Approximate values from a learned model for known or invented materials:

Cu5Sc4S9 (space group I4/mmm, tetragonal), (001) slab by ML-r²SCAN+rVV10 → vacuum work function 5.70 eV
zirconia with an YBa overlayer by ML-r²SCAN (remark: a learned potential made the glass; this method failed a lab check) → Φm,eff 3.55 eV
hafnium oxide with a Pd3Pb overlayer by ML-r²SCAN (remark: a learned potential made the glass) → unrelaxed W_sep 0.70 J/m²
Li(110) on AlF3(11−20) (rhombohedral trifluoride structure) by ML-r²SCAN+rVV10 with HSE06 band edges → Schottky barrier height for electrons 2.01 eV